At the ML-HSE06+D3 level, BiCo2AlO5 [P21/c] shows an energy of the lowest non-ferromagnetic order relative to the ferromagnetic state of -24 meV per magnetic atom.
According to ML-DFT-r2SCAN, Fe5Ru4Si [R-3m] has an energy of the lowest non-ferromagnetic order relative to the ferromagnetic state of -2 meV per magnetic atom.
According to ML-DFT-r2SCAN, Sn8Zn23Cr [Amm2] has an energy of the lowest non-ferromagnetic order relative to the ferromagnetic state of -7 meV per magnetic atom.
At the ML-DFT-r2SCAN level, Np4Si11SbPt6Au5 [P63mc] shows an energy of the lowest non-ferromagnetic order relative to the ferromagnetic state of -20 meV per magnetic atom.